Neural-network predictions for real and hypothetical materials (not first-principles results).

Pna21 MgGeN2(100) on top of P63/m Sr3GaN3(0001) / ML-r2SCAN+rVV10 (remark: this method failed a lab check) / work of separation: 1.85 J/m²